Learned estimates of DFT results for known or invented materials (not simulated directly).

Calculations on Co0.68B0.22W0.1 amorphous alloy with ML-DFT (r2SCAN) (remark: a learned potential made the glass) yield an average coordination number Z of 12.
With ML-r2SCAN+rVV10, we obtain for a-Se0.49Ge0.26Sb0.25 (remark: a learned potential made the glass) an average coordination number Z of 3.
Calculations on a-S0.63Ge0.22Ga0.15 with ML-r2SCAN+rVV10 (remark: a learned potential made the glass) yield an average coordination number Z of 3.
Calculations on a-NH (atomic ratio N:H = 45:55, mass density 1.626 g cm⁻³) with ML-r2SCAN+rVV10 (remark: a learned potential made the glass; the potential biases the coordination) yield an average coordination number Z of 4.